Estimates for ideal, clean interfaces

## Mo (110) grown on CuAlTe<sub>2</sub> (103)
ML-estimated r²SCAN+rVV10 results
remark: this method failed a lab check: work of separation
separation work: 2.39 J/m²

## TiSi<sub>2</sub> (010) (Fddd) grown on AlPO<sub>4</sub> (0001)
ML-estimated r²SCAN+rVV10 results
remark: this method failed a lab check: work of separation
separation work: 1.37 J/m²

## Pt(111) on YAlO3(010) (orthorhombic perovskite structure)
ML-estimated r²SCAN+rVV10 results
remark: this method failed a lab check: a work of adhesion's change between two substrates
ideal work of separation (W<sub>sep</sub>): 1.98 J/m²

## Y<sub>2</sub>BiO<sub>2</sub> (001) grown on LaMg<sub>3</sub> (100)
ML-estimated r²SCAN+rVV10 results
separation work: 2.24 J/m²

## FeP<sub>2</sub> (101) grown on BaO (100)
ML-estimated r²SCAN+rVV10 results
separation work: 1.09 J/m²

## CoAl (111) grown on PbI<sub>2</sub> (0001)
ML-estimated r²SCAN+rVV10 results
remark: this method failed a lab check: work of separation
separation work: 1.06 J/m²

## Ru (10-11) grown on K<sub>2</sub>PdCl<sub>4</sub> (001)
ML-estimated r²SCAN+rVV10 results
remark: this method failed a lab check: work of separation
separation work: 1 J/m²

## LaMg<sub>3</sub> (111) grown on Li<sub>2</sub>Te (110)
ML-estimated r²SCAN+rVV10 results
remark: this method failed a lab check: work of separation
separation work: 0.74 J/m²

## CuZn (110)/cubic perovskite-type SrMoO<sub>3</sub> (110) stack
ML-estimated r²SCAN+rVV10 results
remark: this method has passed no lab check, and failed one on pairs that react
ideal work of separation (W<sub>sep</sub>): 1.14 J/m²

## PbSe (100) grown on Cu<sub>2</sub>CdSnTe<sub>4</sub> (001)
ML-estimated r²SCAN+rVV10 results
separation work: 0.48 J/m²

## Ba4Sb2O(001) (I4/mmm)/Cs2PtCl6(100) (Fm-3m)
ML-estimated r²SCAN+rVV10 results
separation work: 0.28 J/m²

## YGe (001) grown on CaWO<sub>4</sub> (101)
ML-estimated r²SCAN+rVV10 results
remark: this method failed a lab check: work of separation
separation work: 0.95 J/m²